Estimates for ideal, clean interfaces

formula & theory & remark & interfacial work of separation [J/m2] \\
\hline
hexagonal NbN(10$\bar{1}$2) on a ZnSe(100) substrate & ML-estimated r2SCAN+rVV10 & this method failed a lab check: work of separation & 2.4 \\
Fm-3m Ag(100) on P6/mmm HfB2(11-20) & ML-estimated r2SCAN+rVV10 & - & 2.7 \\
Zr$_3$Ge(100) on a Zn$_3$P$_2$(001) substrate & ML-estimated r2SCAN+rVV10 & this method failed a lab check: work of separation & 2.8 \\
Mg(0001) coating on delafossite-structured PtCoO$_2$(11$\bar{2}$0) & ML-estimated r2SCAN+rVV10 & this method has passed no lab check, and failed one on pairs that react & 2.8 \\
Bi$_2$Ru$_2$O$_7$(100) on a CdP$_2$(010) substrate & ML-estimated r2SCAN+rVV10 & this method failed a lab check: work of separation & 1.4 \\
Zr(10$\bar{1}$0) on a TaTe$_4$(100) substrate & ML-estimated r2SCAN+rVV10 & - & 2.3 \\
RuB$_2$(110) on a ScGe(111) substrate & ML-estimated r2SCAN+rVV10 & - & 2.6 \\
P-6m2 ZrTe(10-10) on Pm-3m SrTiO3(100) & ML-estimated r2SCAN+rVV10 & this method failed a lab check: work of separation & 0.5 \\
TaN(10$\bar{1}$1) (P$\bar{6}$m2) on a SrHg(110) substrate & ML-estimated r2SCAN+rVV10 & - & 2.2 \\
Sb(0001) coating on MoSi-terminated A15-structured Mo$_3$Si(001) & ML-estimated r2SCAN+rVV10 & this method has passed no lab check, and failed one on pairs that react & 1.5 \\
ZrRh$_3$(100) on an IrO$_2$(101) substrate & ML-estimated r2SCAN+rVV10 & - & 4.3 \\
SrSn$_2$As$_2$(0001) on a CrSBr(001) substrate & ML-estimated r2SCAN+rVV10 & this method failed a lab check: work of separation & 0.3 \\
Zn(0001) on Mo2B(101) (CuAl2 structure) & ML-estimated r2SCAN+rVV10 & this method has passed no lab check, and failed one on pairs that react & 3.1 \\
CuS(0001) on a Li$_3$P(0001) substrate & ML-estimated r2SCAN+rVV10 & this method failed a lab check: work of separation & 1.3 \\
PdGe(111) on a PtSe$_2$(0001) substrate & ML-estimated r2SCAN+rVV10 & - & 1 \\
Au(100) on a CaAg(001) substrate & ML-estimated r2SCAN+rVV10 & - & 2.6 \\
CoPt(001) on a Zr$_9$S$_2$(001) substrate & ML-estimated r2SCAN+rVV10 & - & 4.7 \\
Cmcm Nb2B3(010) on P63mc InN(10-10) & ML-estimated r2SCAN+rVV10 & this method failed a lab check: work of separation & 3.2 \\
Nb(100) on a BaSnO$_3$(110) substrate & ML-estimated r2SCAN+rVV10 & this method failed a lab check: work of separation & 3.3 \\
Rh(111) on an YTaO$_4$(010) substrate & ML-estimated r2SCAN+rVV10 & this method failed a lab check: work of separation & 1 \\
P21 HfZrO4(001) [ferroelectric hafnia (100)] on Fm-3m ZrO2(110) & ML-estimated r2SCAN+rVV10 & - & 2 \\
PdCoO$_2$(01$\bar{1}$2) on a ZnGa$_2$O$_4$(100) substrate & ML-estimated r2SCAN+rVV10 & this method failed a lab check: work of separation & 2.1 \\
TiAl$_3$(101) on an InSb(110) substrate & ML-estimated r2SCAN+rVV10 & this method failed a lab check: work of separation & 1.8 \\
α-W(110) on a LaSe(100) substrate & ML-estimated r2SCAN+rVV10 & - & 2 \\